A machine-learned model estimated all of the following values to approximate the stated functional; they are not calculations or measurements. Some random noise has been added.

The ML-estimated DFT-HSE06 data give the binding energy of the complex (neutral pair from neutral constituents, positive = bound) for a vacancy of O next to interstitial Fe in ceria (CeO2) (Fm-3m) as 1.7 eV.
Estimated Eb (energy released on pairing) for neutral pair from neutral constituents for a carbon–vacancy defect pair (C_i–Va_S) in tungstenite (tungsten disulfide) (P63/mmc) (ML-estimated DFT-HSE06): 2.8 eV.
The ML-estimated DFT-HSE06 result for the pair binding energy for neutral pair from neutral constituents (isolated defects minus complex) of the manganese-manganese pair (Mn<sub>i</sub>–Mn<sub>Cd</sub>) in cubic cadmium telluride is about 2.6 eV.
Based on ML-estimated DFT-HSE06, the pair binding energy for the first-neighbour pair formed by the cobalt adatom and one nickel atom in place of a host Mo atom in single-layer MoS2 (remark: all defects neutral) is estimated at 3.1 eV.
The value we adopt for the ML-estimated DFT-HSE06 pairing energy for neutral pair from neutral constituents (isolated defects minus complex) of a nearest-neighbor Na_{i}–Sc_{i} pair in anatase titanium dioxide is about 0.38 eV.
The ML-estimated DFT-HSE06 value of the E$_{bind}$ for neutral defects (positive means attraction) for Cl on As's site next to interstitial W in zinc-blende GaAs (F-43m) is 0.5 eV.
The short answer is that the ML-estimated DFT-HSE06 pair binding energy for a pair of adjacent defects in single-layer MoSe2 comprising an adsorbed iron atom and the aluminum adatom (remark: all defects neutral) is 0.8 eV.
For a V(As)-S(i) pair in CuAu-type GaInAs2 (ordered mixed crystal), the binding energy (neutral defects, positive = bound) at the ML-estimated DFT-HSE06 level of theory is 3.43 eV.
In the case of the complex formed by a phosphorus-on-oxygen substitution and an iron interstitial in bixbyite In₂O₃, the E_bind (isolated defects minus complex) for neutral defects from ML-estimated DFT-HSE06 is 1.3 eV.
At the ML-estimated DFT-HSE06 level, the binding energy (drop in energy from two distant neutral defects to one neutral pair) for the Cl_S substitutional defect adjacent to an extra ruthenium atom on the monolayer in single-layer WS2 is 0.80 eV.
We consider Bi on Sc's site next to Re on Sc's site in cubic Sc2O3 (Ia-3), for which the ML-estimated DFT-HSE06 Eb for neutral defects (energy cost of separating the pair) is 0.6 eV.
